Q: What does ML-r2SCAN, quasi-harmonic to first order give for Mg2ZrO4 (space group Fd-3m)?
A: The average linear CTE at 300 K (r2SCAN) is 6.6 ppm/°C.

Q: What does ML-r2SCAN give for EuSi2 on c-BN(110)?
A: The specific interfacial energy is 2.99 J m-2.

Q: What does ML-r2SCAN give for Sc5Ta7C10(131) surface (space group P1)?
A: The surface energy per unit area is 1.85 J m-2.

Task: estimate the ML-r2SCAN result for Rh3Ni7(111) surface (space group Im-3m).
Answer: meta-GGA (r2SCAN) adsorption energy for *H -0.62 eV

Q: What does ML-r2SCAN with HSE06 band edges give for silicon(001) covered by chromium monosilicide, with segregated Se (remark: this method failed a lab check)?
A: The Schottky barrier Φn is 0.48 eV.

Q: What does ML-r2SCAN with HSE06's shift give for a-(SnO2)0.598(ZnO)0.315(In2O3)0.087 (remark: a learned potential made the glass; this method failed a lab check)?
A: The predicted Tauc band gap is 2.13 eV.

Q: What does ML-r2SCAN give for ordered Ba0.5Ca0.5H (space group P42/mmc)?
A: The unscreened plasma frequency is 1.53 eV.

Q: What does ML-r2SCAN give for amorphous Si81Mg19 oxynitride with 33% N (remark: a learned potential made the glass)?
A: The ΔE_form is -2.22 eV atom⁻¹.

Task: estimate the ML-r2SCAN result for Bi2O(SO4)2 (space group P-1).
Answer: effective mass of holes 4.4 m0

Task: estimate the ML-HSE06 result for Rb16PbTh7Se24 (space group Cm).
Answer: predicted electronic band gap 1.25 eV

Q: What does ML-r2SCAN+rVV10 give for Cu8Cd3LaSn4Te8Se8 (space group Imm2)?
A: The incompressibility is 56 GPa.

Q: What does ML-r2SCAN+rVV10 with HSE06 band edges give for the magnesium(10-10)–1L-SnO interface (remark: this method failed a lab check)?
A: The Schottky barrier Φn is 1.48 eV.